Surrogate-model predictions for possibly hypothetical materials (not simulated directly).

[ML-r2SCAN+U] rhombohedral lithium cobaltate (LiCoO2) [R-3m, no. 166]: electronic permittivity = 5.41